Estimated by a model fitted to DFT

[estimated r²SCAN] Y2O3 in Ia-3, Ni migration by the vacancy mechanism, bixbyite, on Y's site, paired with a vacancy of Y, charge -2: migration barrier = 2.39 eV
[ML-estimated r²SCAN] ZnTe in F-43m, Cr migration by the interstitial mechanism, zinc-blende, charge +1: migration barrier = 0.49 eV
[estimated r²SCAN] CdTe in F4̄3m, diffusion of interstitial germanium, zinc-blende, q = +4: migration barrier = 1.22 eV